The ML-estimated characteristic Debye temperature exhibited by CoGaPd$_2$ is 301 kelvin.
Re: ML-estimated Debye temperature of Fe$_7$Pt
It's 356 K.
For comparison, K6Ca3Co6P8 has an ML-estimated Debye θ of 655 K.
BaSb has an ML-estimated Debye temperature that is 170 K.
It is known that Fe4As2S11 has an ML-estimated Debye temperature of 232 K.
Here we consider GeRuV, which has an ML-estimated Debye temperature of 274 K.
Furthermore, trigonal CuIr$_2$O$_{3.8}$S$_{0.2}$ (No. 164) exhibits an ML-estimated Debye θ of 250 K.